Estimates, from a fitted model

ML-estimated Debye temperature [kelvin]:
Mo4La2Pb3C3 (molybdenum lanthanum lead carbide) is 240
LuZn13 intermetallic is 350
Ta4Pd3S16 (tantalum palladium sulfide) is 240
EuNi4Ag (F-43m) is 300
Li3Tl2F9 (lithium thallium fluoride) is 290
Au0.07Pd0.93Te2 (gold palladium telluride) (P-3m1) is 210
YNi2Te2 (yttrium nickel telluride) is 230
TbFe2Si2 (terbium iron silicide) is 420